Rough figures, taken from calculations and perturbed at random

approximate HSE06 gives the Zn_Al substitutional defect directly beside the Y-on-Al substitution in wurtzite AlN (P63mc) a binding energy (positive if they attract) (Y_Al(0) + Zn_Al(+1) → Y_Al–Zn_Al(+1)) of 0.21 eV.
approximate HSE06 predicts that the 1NN complex of an extra Co atom between lattice sites with Zn at a site normally held by Si in Si-I has a charge-conserving binding energy for Zn_Si(0) + Co_i(+1) → Zn_Si–Co_i(+1) of 0.81 eV.
approximate HSE06 predicts that a complex of Li replacing a Zn atom and a V_Se vacancy in zinc-blende ZnSe has a Fermi-level-dependent binding energy at the valence band's top of 0.87 eV.
approximate HSE06 gives N on O's site next to Na on Cu's site in Cu2O (Pn-3m) a binding energy of the pair in charge state -1 of -0.44 eV.
approximate HSE06 predicts that Ti on the Ga sublattice and the Be_Ga substitutional defect on neighbouring sites in β-Ga2O3 (remark: the host may rearrange around Be_Ga–Ti_Ga(+2)) has a binding energy (attraction positive) for Be_Ga(+1) + Ti_Ga(+1) → Be_Ga–Ti_Ga(+2) of -0.43 eV.
approximate HSE06 predicts that N on S's site next to O on S's site in 2H-MoS2 has a binding energy (positive if they attract) (N_S(-1) + O_S(0) → N_S–O_S(-1)) of 0.34 eV.
approximate HSE06 gives a complex of the S_O substitutional defect and a single S atom replacing O at nearest-neighbour separation in wurtzite ZnO (remark: the host may rearrange around S_O(+2)) an energy lowering upon pairing, S_O(0) + S_O(+2) → S_O–S_O(+2) of 1.17 eV.
approximate HSE06 predicts that As at a site normally held by Si immediately neighbouring an extra F atom between lattice sites in alpha-quartz SiO2 (P3221) (remark: F_i can rearrange into a lower defect) has a neutral-state association energy of 4.2 eV.
approximate HSE06 gives Ta occupying one W site as a nearest neighbour of a vacancy left by a missing W atom in 2H-WSe2 a binding energy (positive if they attract) (Ta_W(-1) + v_W(0) + h⁺ → Ta_W–v_W(0)) of 0.44 eV.
approximate HSE06 predicts that gallium on the silicon site next to an O_C substitution in 4H-SiC (P63mc) has a binding energy for E_F pinned at the conduction band's bottom of 0.62 eV.
approximate HSE06 gives the nearest-neighbour configuration of interstitial F and one N atom in place of a host O atom in bixbyite In2O3 (Ia-3) (remark: N_O–F_i(+3) can rearrange into a lower defect; N_O–F_i(+3) is lower with its parts further apart; N_O–F_i can rearrange into a lower defect; F_i can rearrange into a lower defect) a pair binding energy at total charge +3 of 1.1 eV.
approximate HSE06 gives one Zn atom in place of a host Ga atom paired with the In vacancy at nearest-neighbour distance in InGaZnO4 (P2/m) (an ordered alloy) (remark: Zn_Ga–v_In(+1) can rearrange into a lower defect; the host may rearrange around Zn_Ga–v_In(+1); a lower state of Zn_Ga–v_In(+1) may be missing; Zn_Ga–v_In can rearrange into a lower defect; the host may rearrange around v_In(0)) a charge-conserving binding energy for Zn_Ga(+1) + v_In(0) → Zn_Ga–v_In(+1) of 1.19 eV.
approximate HSE06 predicts that N at an O site paired with a missing O atom in orthorhombic Si2N2O has a reaction energy gain for N_O(-1) + v_O(0) → N_O–v_O(-1) of 0.45 eV.
approximate HSE06 predicts that Fe on Ga's site next to interstitial N in wurtzite GaN (P63mc) has a binding energy for Fe_Ga(0) + N_i(0) → Fe_Ga–N_i(0) of 1.3 eV.
approximate HSE06 gives Ga on the As site paired with a Zn atom occupying a Ga site in zinc-blende GaAs an energy gain upon Ga_As(+1) + Zn_Ga(-1) → Ga_As–Zn_Ga(0) of 0.9 eV.
approximate HSE06 gives a single Mg atom replacing Hf and one W atom in place of a host Hf atom side by side in HfZrO4 (Pc) (an ordered alloy) a binding energy associated with Mg_Hf(-2) + W_Hf(+1) → Mg_Hf–W_Hf(-1) of 0.45 eV.